Estimates, from a fitted model

# ML-estimated atomic volume [Å^3]
Ru₀.₉₉Pt₀.₀₁ (P6₃/mmc) | 13.59
Sc₈Mn₂TeO₁₉ | 11.13
Ge₀.₅₅Sn₀.₄₅Sb₂Te₄ | 31.1
SrGa₂Te₂S₂ | 28.0
H₁₃Bi₂Br₃O₈ | 12.42
CoB₃H₇C₄BrO₄ (Pnma) | 11.96
Li₁₄Na₂O₁₄Zr₃ | 9.97
BaY₂CoS₅ | 22.3
Co₂₁Mn₂B₆ (Fm3̄m) | 9.93
Ca₆SiBe₆As₆O₂₉ | 11.69
MgAlSiO₄F | 9.99
ClGeNd₃S₆ | 23.2
Rb₃V₅Te₄H₈O₂₄ | 13.28
NaV₂Sb₃O₁₀ | 14.40
AgMoO₃F | 13.78
LaAu₂Co | 20.0